Surrogate-model predictions

| crystal | method | remark | work of separation W_sep [J/m²] |
|---|---|---|---|
| LaOF(001) (P4/nmm)/Ba2ZnN2(001) (I4/mmm) stack | estimated r²SCAN+rVV10 | - | 0.96 |
| Im-3m Cs(110) on P63/mmc PtSn(10-11) | estimated r²SCAN+rVV10 | - | 1.17 |
| Pnma LaAsTe(001) on Fm-3m Li2S(110) | estimated r²SCAN+rVV10 | - | 0.58 |
| TlInS2(0001) (P6_3/mmc)/BiI3(0001) (R-3) stack | estimated r²SCAN+rVV10 | - | 0.19 |
| Pm-3m SmRh(110) on P213 RhSi(110) | estimated r²SCAN+rVV10 | - | 3.21 |
| TaNi2(110) (I4/mmm)/Li3Sb(111) (Fm-3m) stack | estimated r²SCAN+rVV10 | this method failed a lab check: work of separation | 1.72 |
| NbN(10-10) (P-6m2)/GeO2(100) (P4_2/mnm) stack | estimated r²SCAN+rVV10 | this method failed a lab check: work of separation | 1.15 |
| Ir(110) (Fm-3m)/PtGe2(110) (Pnnm) stack | estimated r²SCAN+rVV10 | - | 3.75 |
| TiW(100) (Fd-3m) [bcc (100)]/RbAlF4(001) (P4/mbm) stack | estimated r²SCAN+rVV10 | this method failed a lab check: work of separation | 0.23 |
| KSnAs(10-10) (P6_3mc)/BaZnOS(010) (Cmcm) stack | estimated r²SCAN+rVV10 | - | 0.46 |
| NiS(11-20) (R3m)/NbRu(111) (P4/mmm) stack | estimated r²SCAN+rVV10 | - | 3.37 |
| Bi2Ru2O7(100) (Fd-3m)/Sr3SiO(010) (Pnma) stack | estimated r²SCAN+rVV10 | this method failed a lab check: work of separation | 2.65 |
| Ima2 Ba2In2O5(100) on Fm-3m PbF2(110) | estimated r²SCAN+rVV10 | - | 1.47 |
| V2C(010) (Pbcn)/NbB2(10-11) (P6/mmm) stack | estimated r²SCAN+rVV10 | - | 4 |
| Mg(0001) on La-ended La2SiO5(010) (X1 oxyorthosilicate structure) | estimated r²SCAN+rVV10 | this method failed a lab check: a work of adhesion's change between two substrates | 0.85 |
| I4/mcm TiSb2(112) on Pnnm CrB4(001) | estimated r²SCAN+rVV10 | - | 2.58 |
| TiAl(001) (P4/mmm)/Ti3Al(20-21) (P6_3/mmc) stack | estimated r²SCAN+rVV10 | - | 4.43 |
| MoSi2(001) (I4/mmm)/WN(10-10) (P-6m2) stack | estimated r²SCAN+rVV10 | - | 1.87 |
| CuZn(110)–TiAl-terminated Ti3AlN(111) interface | estimated r²SCAN+rVV10 | this method has passed no lab check, and failed one on pairs that react | 3.34 |
| Ta2N(10-10) (P-31m)/YCu5(10-10) (P6/mmm) stack | estimated r²SCAN+rVV10 | - | 3.19 |
| BaTiO3(110) (P4mm)/Ca3AsN(100) (Pnma) stack | estimated r²SCAN+rVV10 | - | 0.95 |
| I4/mcm V5Si3(100) on Fm-3m CdO(100) | estimated r²SCAN+rVV10 | this method failed a lab check: work of separation | 3.7 |
| Be(0001) (P6_3/mmc)/CoGa(110) (Pm-3m) stack | estimated r²SCAN+rVV10 | - | 3.53 |
| Li3PO4(101) (Pnma)/Al2O3(100) (C2/m) stack | estimated r²SCAN+rVV10 | - | 0.87 |
| Sb(0001) (R-3m)/Bi2Ir2O7(100) (Fd-3m) stack | estimated r²SCAN+rVV10 | - | 0.59 |
| R-3m RbLuO2(10-14) on P63/m AcCl3(10-10) | estimated r²SCAN+rVV10 | - | 0.6 |
| Nb3B2(111) (P4/mbm)/As2S3(010) (P2_1/c) stack | estimated r²SCAN+rVV10 | this method failed a lab check: work of separation | 3.13 |
| Sr(10-10) (P6_3/mmc)/LuPd(100) (Pm-3m) stack | estimated r²SCAN+rVV10 | - | 2.05 |
| Os(10-11) (P6_3/mmc)/BaAg5(11-21) (P6/mmm) stack | estimated r²SCAN+rVV10 | - | 2.93 |
| P63/mmc C(0001) on C2/m TaSb2(10-1) | estimated r²SCAN+rVV10 | - | 0.33 |
| YNi2(100) (Fd-3m)/TbAs(100) (Fm-3m) stack | estimated r²SCAN+rVV10 | - | 2.16 |
| P-6m2 WC(10-11) on Pnma Ca2Ge(001) | estimated r²SCAN+rVV10 | this method failed a lab check: work of separation | 2.09 |